Estimates, from a fitted model

Columns: ML-estimated average volume per atom [Å³ per atom]; ML-estimated bulk modulus K [GPa]; ML-estimated formation enthalpy [eV/atom]
Rb₂NbAgO₄ (Fddd, orthorhombic) is 20 36.0 -2.03
Rb5AgC6SO2N2 is 22 20.2 -0.56
In₂Te₂WO₁₀ is 13.4 75 -1.65
Cu₄PtSn₂S₇ is 19.9 73 -0.45
Sr₀.₉Ba₀.₁Fe₂O₂ is 14.1 90 -1.76
Cl3Ho3O7Si2 (P21) is 15.5 86 -3.37
Ti₆Na₃O₂ is 15.8 89 -1.04
Hf₇TaN₁₁ is 11.4 253 -1.73
Mn₂ScRuO₆ is 10.6 178 -2.24
H₈MgO₁₂Re₂ is 11.2 23.0 -1.41
TbAu₂Zr₂ is 22 109 -0.60
K₂FeTa₂O₈·2H₂O is 12.1 51 -2.11
YCoW₂O₈ is 11.8 149 -2.48
K₂BeC₄N₄ is 20 14.7 -0.24
PbSbF₅ is 16.0 31.1 -2.37
Gd₃O₄Br is 17.5 94 -3.60
Ce₅Si₂Ir is 26 52 -0.73
Mn₅H₇Br₂N₂ClO is 13.8 32.3 -0.77
Sn₈EuPd₄ is 22 86 -0.57
Ca₆KS₄Cl₆O₈ is 19.6 34.5 -2.41
GdGe₄Pt₄ is 17.5 154 -0.70
Ca11Zn6As12 (C2/m) is 24 54 -1.03
FeMo2H4CO8 is 10.6 65 -1.48
S₃Pt₃Ir₃V is 15.7 198 -0.39